These calculated values have been blurred a little, so none is exact.

Result for Zn0.0625Cd0.9375S0.75Se0.25/InP on InP(110) (remark: this method failed a lab check: barrier for electrons), approximate HSE06+SOC level, band offset CBM(InP) − CBM(Zn0.0625Cd0.9375S0.75Se0.25): 0.42 eV.
With exchange and correlation described by approximate HSE06+SOC, the band offset CBM(Al0.375Ga0.625Sb) − CBM(AlSb) for the AlSb/Al0.375Ga0.625Sb heterojunction, coherently strained to (001)-oriented Al0.1875Ga0.8125Sb is -0.20 eV.
The table lists the approximate dielectric-dependent hybrid+SOC band offset CBM(KTa0.25Sb0.75O3) − CBM(PbSnO3) for PbSnO3/KTa0.25Sb0.75O3 on PbSnO3(001) (remark: this method failed a lab check: barrier for electrons) as about -1.4 eV.
According to approximate HSE06+SOC, the band offset CBM(Hg0.0625Mg0.9375S) − CBM(Cd0.1875Mg0.8125S) for the Cd0.1875Mg0.8125S/Hg0.0625Mg0.9375S heterojunction, coherently strained to (001)-oriented GaAs equals -0.2 eV.
The approximate HSE06+SOC result for the band offset CBM(InSb) − CBM(In0.5Al0.125Ga0.375Sb) of the In0.5Al0.125Ga0.375Sb/InSb heterojunction, coherently strained to (001)-oriented InAs0.3125Sb0.6875 is 0.05 eV.
Checked the approximate dielectric-dependent hybrid+SOC band offset CBM(YLuO3) − CBM(Ba0.5Pb0.5Hf0.75Sn0.25O3) for the Ba0.5Pb0.5Hf0.75Sn0.25O3/YLuO3 heterojunction, coherently strained to (001)-oriented Ba0.5Pb0.5Hf0.75Sn0.25O3 (remark: this method failed a lab check: barrier for electrons) and got about 1.86 eV.
Within the approximate HSE06+SOC approximation, the band offset CBM(GaAs) − CBM(In0.125Al0.25Ga0.625As0.4375P0.5625) for the In0.125Al0.25Ga0.625As0.4375P0.5625/GaAs heterojunction, coherently strained to (001)-oriented GaAs takes the value about -0.2 eV.
Approximate HSE06+SOC | the In0.6875Ga0.3125As/In0.75Ga0.25As0.875P0.125 heterojunction, coherently strained to (001)-oriented InP | band offset CBM(In0.75Ga0.25As0.875P0.125) − CBM(In0.6875Ga0.3125As) | about -0.23 eV
Question: For the Zn0.25Cd0.5625Mg0.1875Se/MgSe heterojunction, coherently strained to (001)-oriented InP, what is the band offset CBM(MgSe) − CBM(Zn0.25Cd0.5625Mg0.1875Se) in approximate HSE06+SOC? Answer: about 0.9 eV.
When InP/In0.625Al0.375As0.8125Sb0.1875 on InP(001) is treated with approximate HSE06+SOC, the band offset CBM(In0.625Al0.375As0.8125Sb0.1875) − CBM(InP) is about -0.1 eV.
If you need the band offset CBM(AlSb) − CBM(In0.125Al0.125Ga0.75Sb) for the In0.125Al0.125Ga0.75Sb/AlSb heterojunction, coherently strained to (001)-oriented GaSb, approximate HSE06+SOC gives 0.41 eV.
The approximate dielectric-dependent hybrid+SOC data give the band offset CBM(Ba0.5Pb0.5SnO3) − CBM(Ba0.5Pb0.5HfO3) for the Ba0.5Pb0.5HfO3/Ba0.5Pb0.5SnO3 heterojunction, coherently strained to (001)-oriented Ba0.5Pb0.5HfO3 (remark: this method failed a lab check: barrier for electrons) as -2.21 eV.
Turning to the In0.1875Ga0.8125As0.5625P0.4375/GaAs heterojunction, coherently strained to (001)-oriented GaAs, the approximate HSE06+SOC band offset CBM(GaAs) − CBM(In0.1875Ga0.8125As0.5625P0.4375) amounts to about 0.1 eV.
Within approximate HSE06+SOC, the band offset CBM(AlAs0.1875Sb0.8125) − CBM(Zn0.9375Mg0.0625Te) for Zn0.9375Mg0.0625Te/AlAs0.1875Sb0.8125 on AlAs0.1875Sb0.8125(110) (remark: this method failed a lab check: barrier for electrons) comes to -0.1 eV.
Property: band offset CBM(LaAl0.75In0.25O3) − CBM(CaZr0.75Ti0.25O3); system: the CaZr0.75Ti0.25O3/LaAl0.75In0.25O3 heterojunction, coherently strained to (001)-oriented LaAl0.75In0.25O3 (remark: this method failed a lab check: barrier for electrons); approximate dielectric-dependent hybrid+SOC value: 1.17 eV.
Result for the GaAs0.25P0.75/AlAs0.3125P0.6875 heterojunction, coherently strained to (001)-oriented GaP, approximate HSE06+SOC level, band offset CBM(AlAs0.3125P0.6875) − CBM(GaAs0.25P0.75): -0.55 eV.
For CdS0.625Se0.1875Te0.1875/Hg0.6875Mg0.3125S0.375Se0.625 on InP(001), approximate HSE06+SOC gives the band offset CBM(Hg0.6875Mg0.3125S0.375Se0.625) − CBM(CdS0.625Se0.1875Te0.1875) as -0.48 eV.
As for the Si0.53125Ge0.40625Sn0.0625/Si0.25Ge0.75 heterojunction, coherently strained to (001)-oriented Si0.25Ge0.75, the band offset CBM(Si0.25Ge0.75) − CBM(Si0.53125Ge0.40625Sn0.0625) with approximate HSE06+SOC comes out at about 0.03 eV.
